- cubic FeSi(110) grown on orthorhombic Sb₂S₃(100): ML-r²SCAN+rVV10 with HSE06 band edges band offset VBM(FeSi) − VBM(Sb₂S₃) 0.4 eV
- cubic Si(110) grown on cubic Sc₄C₃(100): ML-r²SCAN+rVV10 with HSE06 band edges band offset VBM(Si) − VBM(Sc₄C₃) -0.5 eV
- trigonal MgCl₂(0001) grown on cubic MgS(100): ML-r²SCAN+rVV10 with HSE06 band edges band offset VBM(MgCl₂) − VBM(MgS) -3.3 eV
- cubic Cu₂O(111) grown on orthorhombic AlGaN₂(010) [wurtzite (10-10)]: ML-r²SCAN+rVV10 with HSE06 band edges band offset VBM(Cu₂O) − VBM(AlGaN₂) 1.3 eV
- C2/m As2Te3(100) on Pm-3m TlBr(110): ML-r²SCAN+rVV10 with HSE06 band edges band offset VBM(As₂Te₃) − VBM(TlBr) 0.8 eV
- P-3m1 Mg3Sb2(10-11) on P21/c HfO2(11-1): ML-r²SCAN+rVV10 with HSE06 band edges band offset VBM(Mg₃Sb₂) − VBM(HfO₂) 4.5 eV
- Fm-3m BaS(100) on P63/mmc WSe2(0001): ML-r²SCAN+rVV10 with HSE06 band edges band offset VBM(BaS) − VBM(WSe₂) -0.1 eV
- cubic GaP(110) grown on cubic CdS(110): ML-r²SCAN+rVV10 with HSE06 band edges band offset VBM(GaP) − VBM(CdS) 1.0 eV
- Fd-3m Lu2Ti2O7(100) on Pmc21 InGaN2(100) [wurtzite (11-20)]: ML-r²SCAN+rVV10 with HSE06 band edges band offset VBM(Lu₂Ti₂O₇) − VBM(InGaN₂) -1.6 eV
- Fm-3m AgCl(100) on P63/mmc MoTe2(0001), fit 2: ML-r²SCAN+rVV10 with HSE06 band edges band offset VBM(AgCl) − VBM(MoTe₂) -0.6 eV
- cubic NaCl(110) grown on SiO₂(101) [P4₁2₁2]: ML-r²SCAN+rVV10 with HSE06 band edges band offset VBM(NaCl) − VBM(SiO₂) 1.0 eV
- orthorhombic ZnO₂H₂(101) grown on InSe(0001) [P6̄m2]: ML-r²SCAN+rVV10 with HSE06 band edges band offset VBM(ZnO₂H₂) − VBM(InSe) -1.6 eV